Rough figures, taken from calculations and perturbed at random.

In approximate DFT (r2SCAN), the metastable transition level above valence band (+6/+5) associated with Ga on Hf's site next to N on O's site in HfZrO4 (Pc, an ordered alloy) (remark: Ga_Hf–N_O(+6) may not be converged) is -0.70 eV.
For the binding energy (positive if they attract) (between neutral defects) of a pair made of Ga-site Ge and Ga-site Sc in wurtzite GaN (P63mc), approximate hybrid DFT (HSE06) yields about 0.52 eV.
The approximate DFT (r2SCAN) functional places the transition level above valence band (-2/-3) for a pair made of Al-site C and Al-site Ge in α-Al2O3 (remark: C_Al–Ge_Al(-2) has rearranged away from the named sites; the host may rearrange around C_Al–Ge_Al(-2); C_Al–Ge_Al(-3) has rearranged away from the named sites; the host may rearrange around C_Al–Ge_Al(-3)) at 4.80 eV.
Density functional theory with approximate hybrid DFT (HSE06) puts the metastable transition level below conduction band (+6/+5) for a pair made of O-site S and Hf-site Si in m-HfO2 (remark: a level of S_O–Si_Hf may be missing) at 4.54 eV.
